Approximate values from a learned model for materials that may not exist:

Q: What does ML-r²SCAN give for cubic CuMnSb4Se8 (space group No. 216)?
A: The mean sound velocity vm is 1.81 km s⁻¹.